Surrogate-model predictions

estimated r2SCAN+rVV10 run on Fm-3m Th(100) on P-3m1 SrMg2Bi2(0001) (remark: this method failed a lab check: work of separation) finished: ideal work of separation = 1.35 J m⁻²